A fitted model's guesses (not first-principles results)

At the ML-DFT-r2SCAN level, Mo5Si3 on GaN(000-1) shows an interface energy of 2.1 J/m².
According to ML-DFT-r2SCAN, Nb3Te on AlGaN2(10-10) has an interface energy of 1.2 J/m².